Surrogate-model predictions

Fm-3m Rh₂P(111) deposited on Pm-3n V₃Ge(111) by ML-predicted r²SCAN+rVV10 -> work of separation 4.19 J/m²
MgTiO₃(0001)–Co(0001) interface by ML-predicted r²SCAN+rVV10 (remark: this method failed a lab check: a work of adhesion's change between two substrates) -> work of separation 0.73 J/m²
P2₁3 PtAl(100) deposited on Pca2₁ ZrO₂(110) by ML-predicted r²SCAN+rVV10 (remark: this method failed a lab check: work of separation) -> work of separation 1.71 J/m²
Pnma ZrGe(001) on I-42m Ag2BaGeS4(110) by ML-predicted r²SCAN+rVV10 (remark: this method failed a lab check: work of separation) -> work of separation 1.35 J/m²